A fitted model's guesses (not first-principles results):

We ran ML-r²SCAN on calcium phosphide (CaP2) (Cc) and found that its total (electronic + ionic) dielectric constant is 16.4.

When Fe(110) on Sr-ended SrHfO3(010) (orthorhombic perovskite structure) is calculated with ML-r2SCAN+rVV10 (remark: this method failed a lab check), the interfacial cleavage energy is 1.24 J/m².

When an AlAsO4(011) slab (C222_1) is calculated with ML-r²SCAN, the ionization potential is 8.20 eV.

When the GaAs–GaP heterointerface, pseudomorphic on Al0.125Ga0.875P(001) is calculated with ML-HSE06 with spin–orbit coupling (remark: this method failed a lab check), the conduction band discontinuity ΔE_c (positive if higher in GaP) is 0.07 eV.

When Fe2InGeAs4 (I-4) is calculated with ML-r²SCAN, the elastic shear modulus is 24.9 GPa.

We ran ML-r²SCAN on the neutral point defect V_N in strontium nitride (Sr3N2) (Ia-3) (N-rich) and found that its formation energy is 1.41 eV.

When non-crystalline 63.7HfO2·26.4ZrO2·9.9La2O3 is calculated with ML-r2SCAN+rVV10 (remark: a learned potential made the glass), the elastic modulus is 129 GPa.

We ran ML-r²SCAN on terbium vanadium nickel germanide (TbV6NiGe13) (Pm) (remark: 4f levels left out) and found that its estimated VBM–CBM gap is 0.00 eV.

When Sr3In2O6 (P-1) is calculated with ML-r²SCAN, the ε_elec from r2SCAN is 3.76.

We ran ML-r2SCAN with HSE06 band edges on the point defect F_i in magnesium indium gallium fluoride (MgInGaF6) (P312) (remark: further charges may be stable) and found that its E(0/-) - E_VBM is 1.42 eV.

When R-3 MnTiO3(01-12) on F-43m GaP(110), fit 2 is calculated with ML-r2SCAN+rVV10 with HSE06 band edges, the valence band discontinuity ΔE_v (positive if higher in MnTiO3) is -1.27 eV.

We ran ML-r²SCAN on Ru9ZnAl8 (P-31m) and found that its elastic shear modulus is 115 GPa.

We ran ML-HSE on La2Ga2Ge2C (C2/m) and found that its estimated VBM–CBM gap is 0.00 eV.

We ran ML-r²SCAN on the Zr-Mn-Sn compound ZrMnSn (Pnma) and found that its electron-phonon resistivity at 300 K is 106 micro-ohm cm.

When calcium palladium antimonide (CaPd2Sb) (Fm-3m) is calculated with ML-r2SCAN, quasi-harmonic to first order, the direction-averaged linear expansion coefficient α_L(300 K) computed with the r2SCAN functional is 25.6 10⁻⁶/K.

When barium copper germanide (BaCuGe3) (I4mm) is calculated with ML-r2SCAN+rVV10, quasi-harmonic to first order, the direction-averaged linear expansion coefficient α_L(300 K) computed with the r2SCAN functional is 16.7 10⁻⁶/K.

When KTaO3/NaSbO3 on Ca0.5Pb0.5Sn0.5Ti0.5O3(001) is calculated with an ML model of a dielectric-dependent hybrid with spin–orbit coupling (remark: this method failed a lab check), the conduction band discontinuity ΔE_c (positive if higher in NaSbO3) is -1.17 eV.

We ran ML-r²SCAN on the IrTe2–Si(001) interface, with Ga segregation and found that its interfacial energy σ is 0.52 J/m².

We ran ML-DD-r2SCANH with spin-orbit coupling on potassium bismuth sulfide (KBiS2) (C2/c) and found that its estimated VBM–CBM gap is 2.16 eV.

We ran ML-r²SCAN on the Ba-Sc-Rh-Au compound Ba2Sc2RhAu (P1) and found that its estimated VBM–CBM gap is 0.00 eV.

When a BeS(110)/SnO(001) heterostructure is calculated with ML-r2SCAN+rVV10 with HSE06 band edges, the valence band discontinuity ΔE_v (positive if higher in BeS) is -2.09 eV.

When S vacancy in AgGaS2 (Pmc21) is calculated with ML-HSE (remark: further charges may be stable), the E(0/-) - E_VBM is 1.50 eV.

When the point defect Mg_i in palladium platinum sulfide (PdPtS4) (P2_1/c) is calculated with an ML model of the study of a defect (r2SCAN+rVV10, against HSE06's band edges) (remark: further charges may be stable), the defect formation energy (DFE) with E_F at the center of the band gap, under defect-favoring growth conditions is 2.20 eV.

When interstitial Ca in Mg2GeO4 (Fd-3m) is calculated with an ML model of the study of a defect (r2SCAN, against HSE06's band edges, with one trapped carrier's self-interaction removed) (remark: further charges may be stable), the defect formation energy (DFE) with E_F at the center of the band gap, under defect-favoring growth conditions is 5.14 eV.

When Ba2HfSiO6 (Fm-3m) is calculated with ML-r²SCAN, the total (electronic + ionic) dielectric constant is 24.2.

We ran ML-r²SCAN on B2P2O7F2 (P3) and found that its hole eff. mass is 9.8 m0.

When La4SiN2 (Cmcm) is calculated with ML-r²SCAN, the elastic shear modulus is 36.6 GPa.

When Pm-3m MgAg(100) on P42/n Ag4SiO4(110) is calculated with ML-r2SCAN+rVV10 with HSE06 band edges (remark: this method failed a lab check), the electron injection barrier is 0.29 eV.

When the ZnSeTe (Te fraction 0.8125)–InAsP (P fraction 0.8125) heterointerface, pseudomorphic on In0.5Al0.5P(001) is calculated with ML-HSE06 with spin–orbit coupling (remark: this method failed a lab check), the conduction band discontinuity ΔE_c (positive if higher in InAs0.1875P0.8125) is -0.88 eV.

When a (001) slab of Sr-Pd-Al compound SrPd2Al9 (I4_1/amd) is calculated with ML-r²SCAN, the surface energy is 0.95 J/m².

When non-crystalline 54Nb2O5·46P2O5 is calculated with ML-r2SCAN+rVV10 (remark: a learned potential made the glass), the elastic modulus is 59 GPa.

We ran ML-r²SCAN on SrLaNbW3O13 (C2) and found that its estimated VBM–CBM gap is 0.63 eV.